Surrogate-model predictions

Within ML-estimated r2SCAN+rVV10, a film of cubic ScNi2(111) on tetragonal FePd(101) is found to have a work of separation of 3.83 J/m². P63/mmc Os(0001) on Fm-3m Al(100) was studied in ML-estimated r2SCAN+rVV10, where its work of separation equals 4.54 J/m². a film of cubic HoTl(110) on tetragonal AgInTe2(110) was studied in ML-estimated r2SCAN+rVV10 (remark: this method failed a lab check: work of separation), where its work of separation equals 1.36 J/m². a film of orthorhombic RuSb2(010) on triclinic Ca2V2O7(101) was studied in ML-estimated r2SCAN+rVV10, where its work of separation equals 0.58 J/m². a film of cubic NbO(100) on orthorhombic V2B3(010) was studied in ML-estimated r2SCAN+rVV10, where its work of separation equals 6.79 J/m². NiAl(110)/C(111) (diamond type) was studied in ML-estimated r2SCAN+rVV10 (remark: this method failed its lab check), where its work of separation equals 1.17 J/m². a film of cubic Fe(111) on cubic Mo3Ga(100) was studied in ML-estimated r2SCAN+rVV10, where its work of separation equals 4.67 J/m². Within ML-estimated r2SCAN+rVV10, a film of monoclinic Pt3Si(11-1) on cubic NaCl(100) (remark: this method failed a lab check: work of separation) is found to have a work of separation of 0.5 J/m². Within ML-estimated r2SCAN+rVV10, a film of cubic TbZn(111) on tetragonal TaO2(101) is found to have a work of separation of 2.51 J/m². a film of orthorhombic HfGe2(010) on cubic RbBr(100) was studied in ML-estimated r2SCAN+rVV10 (remark: this method failed a lab check: work of separation), where its work of separation equals 0.32 J/m². a film of orthorhombic Cu3Al(001) on trigonal Ba5Ta4O15(0001) was studied in ML-estimated r2SCAN+rVV10 (remark: this method failed a lab check: work of separation), where its work of separation equals 0.51 J/m². Pm-3m HoHg(100) on Pm-3n Mo3Ge(100) was studied in ML-estimated r2SCAN+rVV10, where its work of separation equals 3.42 J/m². Within ML-estimated r2SCAN+rVV10, a film of cubic ZrIr3(100) on cubic YPtSb(110) (remark: this method failed a lab check: work of separation) is found to have a work of separation of 3.43 J/m². a film of hexagonal Dy(0001) on cubic YRh2(110) was studied in ML-estimated r2SCAN+rVV10, where its work of separation equals 3.56 J/m². a film of cubic LaNi2(110) on rhombohedral B(01-12) was studied in ML-estimated r2SCAN+rVV10 (remark: this method failed a lab check: work of separation), where its work of separation equals 3.65 J/m². Within ML-estimated r2SCAN+rVV10, a film of cubic LaPt2(110) on hexagonal Ta4AlC3(0001) is found to have a work of separation of 3.86 J/m². a film of hexagonal CoSn(20-21) on hexagonal GaN(10-10) was studied in ML-estimated r2SCAN+rVV10 (remark: this method failed a lab check: work of separation), where its work of separation equals 1.6 J/m². Within ML-estimated r2SCAN+rVV10, P63/mmc TaS2(0001) on Imm2 Cu2SnTe3(101) is found to have a work of separation of 0.68 J/m². a film of tetragonal TiAl3(001) on tetragonal BaNb4O6(100) was studied in ML-estimated r2SCAN+rVV10, where its work of separation equals 2.9 J/m². Within ML-estimated r2SCAN+rVV10, Fd-3m YIr2(110) on Pnma PbBr2(101) (remark: this method failed a lab check: work of separation) is found to have a work of separation of 1.48 J/m². Within ML-estimated r2SCAN+rVV10, a film of TaN(10-10) [P-62m] on orthorhombic Pt3Ge2(101) is found to have a work of separation of 3.1 J/m². a film of cubic Co(111) on orthorhombic Nb2B3(111) was studied in ML-estimated r2SCAN+rVV10, where its work of separation equals 3.87 J/m². a film of cubic Pt(110) on cubic ZrC(100) was studied in ML-estimated r2SCAN+rVV10, where its work of separation equals 3.74 J/m². a film of hexagonal ZrB2(10-11) on monoclinic CuNbO3(021) was studied in ML-estimated r2SCAN+rVV10 (remark: this method failed a lab check: work of separation), where its work of separation equals 2.33 J/m². Within ML-estimated r2SCAN+rVV10, a film of cubic Ir(100) on tetragonal W2B(101) is found to have a work of separation of 6.49 J/m². a film of cubic Bi2Ir2O7(100) on tetragonal TiGa3(001) was studied in ML-estimated r2SCAN+rVV10, where its work of separation equals 2.86 J/m². Within ML-estimated r2SCAN+rVV10, a film of cubic InTe(111) on trigonal Ho2O2Se(01-11) (remark: this method failed a lab check: work of separation) is found to have a work of separation of 0.59 J/m². a film of cubic LaZn(100) on orthorhombic CuTe(001) was studied in ML-estimated r2SCAN+rVV10, where its work of separation equals 1.8 J/m². a film of cubic Au(100) on cubic Cu(110) was studied in ML-estimated r2SCAN+rVV10, where its work of separation equals 2.91 J/m². a film of cubic BaS(100) on trigonal SnSe2(0001) was studied in ML-estimated r2SCAN+rVV10, where its work of separation equals 0.41 J/m². a film of hexagonal TaB2(10-11) on orthorhombic ZrTe5(010) was studied in ML-estimated r2SCAN+rVV10, where its work of separation equals 0.55 J/m². a film of cubic GaP(111)A on rhombohedral Sb2Te3(0001) was studied in ML-estimated r2SCAN+rVV10, where its work of separation equals 0.44 J/m².